Surrogate-model predictions for known or invented materials (not calculations).

crystal, functional, remark, work of separation [J/m²]
PdSb2(111)/AgCuS(100) junction, ML-r²SCAN+rVV10, this method failed a lab check, 1.34
Pt(111)/MnPd(110) junction, ML-r²SCAN+rVV10, this method failed a lab check, 4.11
Ti2O(01-11)/HoNiSb(110) junction, ML-r²SCAN+rVV10, this method failed a lab check, 2.31
C2/m MnPS3(001) on P63mc AlN(0001)A, ML-r²SCAN+rVV10, this method failed a lab check, 0.94
"Al(110)/CdTe(111)B junction, lattice match 2", ML-r²SCAN+rVV10, this method failed a lab check, 0.84
Cu2WS4(001)/WC(10-10) junction, ML-r²SCAN+rVV10, this method failed a lab check, 0.49
HoTe(100)/LaVO4(010) junction, ML-r²SCAN+rVV10, this method failed a lab check, 0.94
Pd3Te2(110)/ZnF2(100) junction, ML-r²SCAN+rVV10, this method failed a lab check, 0.40
SnSe2(0001)/NiWO4(120) junction, ML-r²SCAN+rVV10, this method failed a lab check, 0.34
Ca(111)/NaInSe2(10-14) junction, ML-r²SCAN+rVV10, this method failed a lab check, 1.62
P4132 Ta3Al2C(100) on Fm-3m Co(111), ML-r²SCAN+rVV10, this method failed a lab check, 4.18
R-3m RbHoS2(0001) on R-3m Bi2Se3(0001), ML-r²SCAN+rVV10, this method failed a lab check, 0.27